BaxSr1−xZrO3 (x = 0.5)/NaTaxNb1−xO3 (x = 0.75), (001) orientation, at the in-plane lattice constant of SrTiO3; an ML model of a dielectric-dependent hybrid+SOC (remark: this method failed a lab check); E_v(Ba0.5Sr0.5ZrO3) - E_v(NaTa0.75Nb0.25O3) -0.09 eV
LiCrAs2O7 (C2); ML-r2SCAN+U; electron band mass 1.98 m₀
amorphous germanium-antimony-tellurium-sulfur (21 at.% Ge, 23 at.% Sb, 52 at.% Te and 4 at.% S); ML-r2SCAN+D3 (remark: a learned potential made the glass); estimated E_g (without band tails) 1.00 eV
NiAs-type RhTe(10-11)/rhombohedral RbErO2(10-14) interface; ML-r2SCAN+rVV10 with HSE06 band edges (remark: this method failed a lab check; 4f levels left out); electron Schottky barrier 2.91 eV
Al1 Bi1 Ni2 Ti2 (I-42d), point defect Pr_{Bi}, optimal growth conditions for forming the defect; ML-r2SCAN with HSE06 band edges (remark: further charges may be stable); formation energy with the Fermi level at midgap 3.42 eV
β-Ga2O3(100) contacted by Hf5Ge3; ML-r2SCAN with HSE06 band edges (remark: this method failed a lab check); electron Schottky barrier 0.12 eV
Ag2 Cr1 S6 Ti2 (C2/m), point defect Cr_{Ag}, optimal growth conditions for forming the defect; ML-r2SCAN with HSE06 band edges (remark: further charges may be stable); formation energy with the Fermi level at midgap 1.19 eV
amorphous iron-niobium-cobalt alloy (72 at.% Fe, 14 at.% Nb and 14 at.% Co); ML-DFT (r2SCAN) (remark: a learned potential made the glass; the modulus is about 15% above a fully relaxed glass's); Young modulus 148 GPa